Zn8GeS8Cl4 in P4/mbm was studied in ML-r²SCAN+rVV10, where its shear modulus equals 21.4 GPa. Sc(0001) deposited on NaF(001) (rock salt structure) was studied in ML-r²SCAN+rVV10 with HSE06 band edges, where its electron barrier equals 1.52 eV. Within ML-HSE06 hybrid DFT, interstitial Mg in Mg2ZrO4 in P-1 (remark: further charges may be stable) is found to have a transition level above valence band (+1/0) of 5.15 eV. Within ML-r²SCAN+rVV10, Pt3Ge(112) on hexagonal Co(0001) (remark: this method failed a lab check) is found to have a work of separation of 3.79 J/m². a-Nb0.72Al0.18Ta0.1O2.32 was studied in ML-r2SCAN meta-GGA (remark: a learned potential made the glass), where its static dielectric constant equals 18.6. Cu2Fe5Hf4Rh9 in #71 was studied in ML-r2SCAN meta-GGA, where its shear modulus equals 80 GPa. Within an ML model of the study of a defect (r²SCAN+rVV10, against HSE06's band edges, with one trapped carrier's self-interaction removed), an In substitutional on Cd in ordered Mg0.5Cd0.5Se in #115 (remark: further charges may be stable) is found to have a defect's formation energy in mid-gap, under the growth that favours it of -0.33 eV. AgRbSSe2Sn in #2 was studied in ML-r²SCAN+rVV10, where its predicted band gap equals 1.36 eV. Within ML-r²SCAN with HSE06 band edges, the ZrNi3/Si(110) metal-semiconductor junction (remark: this method failed a lab check) is found to have an electron barrier of 0.44 eV. the HoTl(100)/BaSiO3(001) interface was studied in ML-r²SCAN+rVV10 with HSE06 band edges (remark: this method failed a lab check; 4f levels left out), where its electron barrier equals 0.53 eV. Within ML-HSE06 hybrid DFT, Rb2VCl5F in I4mm is found to have a predicted band gap of 2.83 eV. The (001) surface of ZrSnO3 in Amm2 was studied in ML-r²SCAN+rVV10, where its ionization energy equals 5.54 eV.